Within ML-r2SCAN+U+rVV10, CsWBr6 (C2/c) is found to have a first-moment Debye temperature of 201 K.
Within ML-r2SCAN+U, Zn2GeO4 (I41/a) is found to have a first-moment Debye temperature of 696 K.
InWO4 (P2/c) was studied in ML-r²SCAN, where its first-moment Debye temperature equals 700 K.
Within ML-r²SCAN, SrZnOSe (P6_3mc) is found to have a first-moment Debye temperature of 386 K.
GaAl2F9 (P321) was studied in ML-r²SCAN, where its first-moment Debye temperature equals 700 K.
Ru5Pt4 (P6_3/mcm) was studied in ML-r²SCAN, where its first-moment Debye temperature equals 294 K.
SrNi2Se4 (P2_1/m) was studied in ML-r²SCAN, where its first-moment Debye temperature equals 302 K.
Within ML-r²SCAN, YPt5 (P6/mmm) is found to have a first-moment Debye temperature of 218 K.
MgMnB2F10 (Pmm2) was studied in ML-r2SCAN+U+rVV10, where its first-moment Debye temperature equals 813 K.
Within ML-r²SCAN, Sb2SnSiP4 (I-4) is found to have a first-moment Debye temperature of 410 K.
Within ML-r2SCAN+rVV10, NiSb2O6 (P-31m) is found to have a first-moment Debye temperature of 769 K.
Within ML-r²SCAN, Lu2Sn2O7 (Fd-3m) is found to have a first-moment Debye temperature of 660 K.
La2YAsO7 (Pmmn) was studied in ML-r²SCAN, where its first-moment Debye temperature equals 638 K.
Tm5Pt4 (Pnma) was studied in ML-r²SCAN, where its first-moment Debye temperature equals 179 K.
C3Cu4KN7O (P2_1) was studied in ML-r2SCAN+rVV10, where its first-moment Debye temperature equals 965 K.
Within ML-r2SCAN+rVV10, SiPIr3Rh3S4 (Pmn2_1) is found to have a first-moment Debye temperature of 483 K.
Tc4C3Mg (Pm-3m) was studied in ML-r²SCAN, where its first-moment Debye temperature equals 656 K.
Y2HfMn5S11 (Cc) was studied in ML-r²SCAN, where its first-moment Debye temperature equals 371 K.
BaMg3AsP3O12 (Pca2_1) was studied in ML-r2SCAN+U, where its first-moment Debye temperature equals 884 K.
CaAs2S4 (P1) was studied in ML-r2SCAN+rVV10, where its first-moment Debye temperature equals 373 K.
Within ML-r2SCAN+rVV10, Sc2Tl4Te12S (C2/c) is found to have a first-moment Debye temperature of 181 K.
Gd8Te3Se3 (Fmm2) was studied in ML-r2SCAN+rVV10, where its first-moment Debye temperature equals 214 K.
Fe3CoAg2F12 (R-3) was studied in ML-r2SCAN+U, where its first-moment Debye temperature equals 469 K.
Within ML-r²SCAN, Ag2BeSiS4 (Pmn2_1) is found to have a first-moment Debye temperature of 492 K.